These calculated values have been blurred a little, so none is exact

formula	symmetry	case	theory	remark	result
C	Fd-3m	Hf migration by the interstitial mechanism, diamond-cubic, charge 0	approximate r²SCAN	-	Em (3D) 3.25 eV
rhombohedral LaAlO3	-	vacancy–Hf complex (V_O–Hf_Al)	approximate HSE	-	transition level ε(+/0) measured from the VBM 4.66 eV
diamond-cubic Ge	Fd-3m, No. 227	Sb–B complex (Sb_Ge–B_Ge)	approximate HSE	-	Eb for B_Ge (q = -1) + Sb_Ge (q = +1) -> (B_Ge-Sb_Ge) (q = 0) (> 0 is attractive) 0.66 eV
InGaZnO4	P2/m	W on In's site next to a vacancy of In, an ordered alloy	approximate HSE	the host may rearrange around v_In(0)	Eb for neutral pair from neutral constituents (> 0 is attractive) 7.3 eV
diamond cubic Si	Fd-3m	Sn on Si's site next to interstitial Na	approximate HSE	-	Eb for neutral pair from neutral constituents (> 0 is attractive) 0.6 eV
beta-Si3N4	P6_3/m, No. 176	P–Mg complex (P_Si–Mg_Si)	approximate HSE	-	transition level ε(-/3-) measured from the VBM 4.99 eV
wurtzite BeO	P63mc	B on Be's site next to F on O's site	approximate HSE	B_Be–F_O(-4) can rearrange into a lower defect; B_Be–F_O(-4) may not be converged; B_Be–F_O can rearrange into a lower defect	Eb for B_Be (q = -3) + F_O (q = -1) -> (B_Be-F_O) (q = -4) (> 0 is attractive) 2.61 eV
zinc-blende GaSb	F-43m, No. 216	Be hopping between interstitial positions, +2 charge state	approximate r²SCAN	r2SCAN's barrier changed by +0.40 eV from the smaller supercell to the larger, so it may not be converged in the cell's size	Em (3D) 0.57 eV
zinc-blende BAs	F-43m, No. 216	Hf hopping between interstitial positions, neutral	approximate HSE	-	Em (3D) 2.53 eV
monoclinic ZrO2	P21/c	Al on Zr's site next to C on O's site	approximate HSE	-	transition level ε(2+/+) measured from the VBM 3.05 eV
4H-SiC	-	As–As complex (As_Si–As_Si)	approximate HSE	-	Eb for Fermi energy at mid-gap (> 0 is attractive) -0.15 eV
baddeleyite-type HfO2	-	Ti–C complex (Ti_Hf–C_O)	approximate HSE	-	Eb for C_O (q = +2) + Ti_Hf (q = 0) -> (C_O-Ti_Hf) (q = +2) (> 0 is attractive) 1.83 eV
HfSiO4	I4_1/amd, No. 141	La–La complex (La_Hf–La_Hf)	approximate HSE	-	transition level ε(-/2-) measured from the VBM 1.08 eV
α-quartz SiO2	P3_221, No. 154	C–C complex (C_O–C_O)	approximate HSE	C_O–C_O(-2) has rearranged away from the named sites	transition level ε(-/2-) measured from the VBM 6.84 eV
Y2O3	Ia-3	Mn migration by the interstitial mechanism, bixbyite, charge +3, unpaired electrons: 4	approximate HSE	r2SCAN's barrier changed by -0.33 eV from the smaller supercell to the larger, so it may not be converged in the cell's size	Em (3D) 1.21 eV
beta-Ga2O3	-	S–Ge complex (S_O–Ge_Ga)	approximate HSE	-	Eb for neutral pair from neutral constituents (> 0 is attractive) -0.2 eV
tetragonal rutile SnO2	-	vacancy–F complex (V_Sn–F_O)	approximate HSE	the host may rearrange around F_O–v_Sn(0); F_O–v_Sn can rearrange into a lower defect; v_Sn(0) can rearrange into a lower defect; the host may rearrange around v_Sn(0); v_Sn can rearrange into a lower defect	Eb for neutral pair from neutral constituents (> 0 is attractive) 3.12 eV
wurtzite GaN	-	Ga–Sc complex (Ga_i–Sc_Ga)	approximate HSE	Sc_Ga–Ga_i(+3) has rearranged away from the named sites; Sc_Ga–Ga_i(+1) has rearranged away from the named sites	transition level ε(3+/+) measured down from the CBM 0.61 eV
zinc-blende Si0.5Ge0.5	-	H–vacancy complex (H_i–V_Si), an ordered alloy	approximate HSE	-	Eb for V_Si (q = 0) + H_i (q = +1) -> (V_Si-H_i) (q = +1) (> 0 is attractive) 1.82 eV
fluorite-type CaF2	Fm-3m, No. 225	V_Ca-mediated Be_Ca diffusion, -2 charge state	approximate r²SCAN	-	Em (3D) 1.92 eV
cubic BN	-	S–O complex (S_N–O_N)	approximate HSE	-	Eb for neutral pair from neutral constituents (> 0 is attractive) 2.11 eV
α-Al2O3	-	Mg–F complex (Mg_Al–F_O)	approximate HSE	-	transition level ε(0/2-) measured from the VBM 8.54 eV
bixbyite In2O3	Ia-3	N on O's site next to interstitial F	approximate HSE	N_O–F_i(+4) can rearrange into a lower defect; N_O–F_i(+4) may not be converged; N_O–F_i(+3) can rearrange into a lower defect; N_O–F_i(+3) is lower with its parts further apart; N_O–F_i can rearrange into a lower defect	transition level ε(4+/3+) measured from the VBM 0.9 eV
HfZrO4	Pc	Al on Zr's site next to Sr on Hf's site, an ordered alloy	approximate HSE	the host may rearrange around Al_Zr–Sr_Hf(0); the host may rearrange around Al_Zr(+1); the host may rearrange around Sr_Hf(+2)	Eb for Fermi level at the host's own trapped hole's level (> 0 is attractive) 0.82 eV